Task: estimate the ML-r2SCAN+rVV10 result for amorphous C62Al21N17 at 2.801 g/cm³ (remark: a learned potential made the glass).
Answer: Young modulus 326 GPa

Q: What does ML-r2SCAN give for HfIrPd14V28Zr23 (space group C2/m)?
A: The G is 56 GPa.

Task: estimate the ML-r2SCAN result for a neutral Br vacancy in NH4CdBr3 (space group Pnma) (Br-rich).
Answer: E_f 2.83 eV

Q: What does ML-r2SCAN give for BBiO4Ra (space group Pnma)?
A: The optical dielectric constant calculated with r2SCAN is 3.75.

Q: What does ML-r2SCAN give for Co4GaZr (space group F-43m)?
A: The G is 38.8 GPa.

Task: estimate the ML-r2SCAN+rVV10 with HSE06 band edges result for Cu(111) on ZnAl2O4(001) (spinel structure).
Answer: electron injection barrier 2.64 eV

Q: What does an ML model of a learned potential give for amorphous Ge0.87Mg0.13O1.87?
A: The dens. is 3.26 g/cc.

Q: What does ML-r2SCAN give for Ba3Ge2O16Te3 (space group P21/c)?
A: The predicted E_gap is 2.94 eV.

Q: What does ML-r2SCAN give for the (102) surface of LaCo2Ge2 (space group P42/m)?
A: The surface energy per unit area is 1.21 J/m^2.

Task: estimate the ML-r2SCAN result for BiGaO6W (space group P-31c).
Answer: effective mass of electrons 0.66 m₀

Q: What does ML-r2SCAN+rVV10 give for BeCl6SbTl (space group P3)?
A: The effective mass of holes is 4.5 m₀.

Q: What does ML-r2SCAN give for KNaTe4Tl2 (space group P4/mcc) (remark: without LO-TO splitting)?
A: The highest optical phonon frequency at Γ is 171 cm⁻¹.

Task: estimate the ML-r2SCAN result for the (101) surface plane of PdSbSr2 (space group P21/m).
Answer: *NH3 adsorption energy ΔE from r2SCAN -0.82 eV

Q: What does ML-r2SCAN+rVV10 with HSE06 band edges give for monolayer GaS on Pt(100) (remark: this method failed a lab check)?
A: The electron injection barrier is 1.11 eV.

Q: What does ML-r2SCAN+rVV10 with HSE06 band edges give for orthorhombic Hf3AlN(001) on hexagonal LaSeF(10-10) (remark: this method failed a lab check)?
A: The electron injection barrier is 0.07 eV.

Q: What does ML-r2SCAN give for Co2Ni9Y (space group P4/mbm)?
A: The predicted E_gap is 0.00 eV.